# Output of a DFT surrogate for materials that may not exist (not calculations)

Al₂Rb₃Te₉As₉ (Fdd2) / ML-r2SCAN+rVV10 and r2SCAN / highest LO frequency of the IR-active modes 346 1/cm
KRbSiTe3 (C2/m) / ML-r2SCAN and r2SCAN+rVV10 / highest LO frequency of the IR-active modes 399 1/cm
MgCeTeO₆ (P312) / ML-r2SCAN+U / highest LO frequency of the IR-active modes 740 1/cm
In₂SrGeSe₂S₄ (P-4) / ML-r2SCAN+rVV10 and r2SCAN / highest LO frequency of the IR-active modes 389 1/cm
PbPS₄ (P-1) / ML-r2SCAN+rVV10 and r2SCAN / highest LO frequency of the IR-active modes 622 1/cm
CaSnO3 (Imma) / ML-DFT-r2SCAN / highest LO frequency of the IR-active modes 745 1/cm
InGa5S9 (P-3m1) / ML-r2SCAN+rVV10 and r2SCAN / highest LO frequency of the IR-active modes 432 1/cm
CoNaRb₂F₆ (Immm) / ML-r2SCAN+U and HSE06 / highest LO frequency of the IR-active modes 555 1/cm
C₈H₁₂O₄ (P-1) / ML-DFT-r2SCAN / highest LO frequency of the IR-active modes 3319 1/cm
FeYTeO₆ (C2/c) / ML-r2SCAN+U and HSE06 / highest LO frequency of the IR-active modes 743 1/cm
Mo₅GaY₂O₁₈ (P2₁/c) / ML-DFT-r2SCAN / highest LO frequency of the IR-active modes 971 1/cm
AgBTeSe (Cc) / ML-r2SCAN and r2SCAN+rVV10 / highest LO frequency of the IR-active modes 637 1/cm
Pt₉Ni₃FeCsO₂₀ (R3) / ML-r2SCAN+U and HSE06 / highest LO frequency of the IR-active modes 686 1/cm
MnHo2Sb2(AsO4)6 (R-3) / ML-r2SCAN+U and HSE06 / highest LO frequency of the IR-active modes 1000 1/cm
CaPb2SnS4 (P2/m) / ML-r2SCAN+rVV10 and r2SCAN / highest LO frequency of the IR-active modes 256 1/cm
MgAg₂O₂ (C2/c) / ML-DFT-r2SCAN / highest LO frequency of the IR-active modes 624 1/cm